Output of a DFT surrogate for materials that may not exist (not simulated directly).

We ran ML-r2SCAN+rVV10 on the (111) surface of Mg2Ga3Ge (Fmmm) and found that its electron work function is 4.04 eV.

When a neutral missing carbon atom in KC<sub>3</sub>O<sub>4</sub>N<sub>5</sub> (No. 14) (C-rich) is calculated with ML-DFT-r2SCAN, the formation energy is 0.74 eV.

We ran ML-DFT-r2SCAN on Sc<sub>2</sub>Zr<sub>3</sub>Co<sub>3</sub>Cu<sub>2</sub>Sn<sub>2</sub>As<sub>3</sub> (No. 160) and found that its bulk elastic modulus is 128 GPa.

We ran ML-DFT-r2SCAN on Ca<sub>6</sub>MnGa<sub>9</sub>Co<sub>2</sub>Ir<sub>12</sub> (No. 187) and found that its bulk elastic modulus is 137 GPa.

When amorphous 64.2B<sub>2</sub>O<sub>3</sub>–24.5Al<sub>2</sub>O<sub>3</sub>–11.3ZnO (mol%) is calculated with ML-r2SCAN+rVV10 (remark: a learned potential made the glass), the ΔE<sub>f</sub> is -2.65 eV/atom.

When silicon dissolved at low concentration in Ag (No. 194) is calculated with ML-DFT-r2SCAN, the E<sub>sol</sub> relative to the pure solute element is 0.79 eV.

We ran an ML model of the study of a defect (r2SCAN, against HSE06's band edges) on Mg on Al's site in ZnAlAsSe (R3m) (remark: further charges may be stable) and found that its defect formation energy E<sub>f</sub> (E<sub>F</sub> at midgap, most favorable chemical potentials) is 0.78 eV.

We ran ML-DFT-r2SCAN on lanthanum dissolved at low concentration in Ti (No. 194) and found that its E<sub>sol</sub> relative to the pure solute element is 1.86 eV.

When AuGe<sub>5</sub>Zr<sub>2</sub> (No. 55) is calculated with ML-DFT-r2SCAN, the formation energy from the elements is -0.39 eV/atom.

When the a-Al<sub>2</sub>O<sub>3</sub>–largely disordered Mg interface is calculated with ML-DFT-r2SCAN (remark: a learned potential made the glass; this method failed a lab check), the EWF is 3.30 eV.

When K<sub>9</sub>Ac<sub>7</sub>Si<sub>3</sub>Bi<sub>2</sub>S<sub>24</sub> (No. 11) is calculated with ML-r2SCAN and r2SCAN+rVV10, the low-frequency dielectric constant is 13.8.

When a CuAu (101)/β-NaFeO2-structured MgSiN<sub>2</sub> (100) stack is calculated with ML-r2SCAN+rVV10 with HSE06 band edges, the electron injection barrier is 3.54 eV.

We ran ML-DFT-HSE06 on HgAlF<sub>5</sub> (mercury aluminum fluoride) (No. 119) and found that its ε<sub>inf</sub> is 2.34.

We ran ML-r2SCAN with HSE06 band edges on a NbCr<sub>2</sub> contact on GaN (000-1) (remark: this method failed a lab check) and found that its electron injection barrier is 0.61 eV.

When BeAl5In2Sb3TeAs4 (P-1) is calculated with ML-G0W0 with spin-orbit coupling, the predicted electronic band gap is 1.66 eV.

We ran ML-r2SCAN+rVV10 on LaInTe<sub>3</sub> (lanthanum indium telluride) (No. 12) and found that its bulk elastic modulus is 33.2 GPa.

We ran ML-r2SCAN+rVV10 on Cs<sub>3</sub>Li<sub>2</sub>GaS<sub>4</sub> (cesium lithium gallium sulfide) (No. 33) and found that its mean κ<sub>lat</sub> at room temperature with no phonon–isotope scattering (r2SCAN phonon BTE) is 0.65 W/m·K.

When SrCa<sub>6</sub>O(PO<sub>4</sub>)<sub>4</sub> (No. 166) is calculated with ML-PBE0, the predicted electronic band gap is 6.75 eV.

We ran ML-DFT-r2SCAN on amorphous 53.8HfO<sub>2</sub>–17.9La<sub>2</sub>O<sub>3</sub>–10.3Nb<sub>2</sub>O<sub>5</sub>–17.9SrO (mol%) (remark: a learned potential made the glass) and found that its static relative permittivity is 20.0.

We ran ML-DFT-r2SCAN on a CaRu(BO<sub>3</sub>)<sub>2</sub>(0001) slab (No. 148) and found that its VBM depth below vacuum is 3.21 eV.

When amorphous Mg<sub>0.43</sub>Si<sub>0.33</sub>B<sub>0.24</sub>O<sub>0.651</sub>N<sub>0.533</sub> is calculated with ML-r2SCAN+rVV10 (remark: a learned potential made the glass), the ΔE<sub>f</sub> is -2.04 eV/atom.

We ran ML-DFT-r2SCAN on V8Ga4CN3 (P-3m1) and found that its ρ(300 K) is 50 μΩ·cm.

We ran ML-r2SCAN+rVV10 on amorphous P56Ba25Mo14Sr5 oxide (remark: a learned potential made the glass) and found that its density ρ is 3.96 g/cc.

When the (10-11) surface of Sc<sub>3</sub>Hf<sub>5</sub>N<sub>8</sub> (scandium hafnium nitride) (No. 166) is calculated with ML-RPBE, the E<sub>ads</sub>(H) from RPBE is -0.80 eV.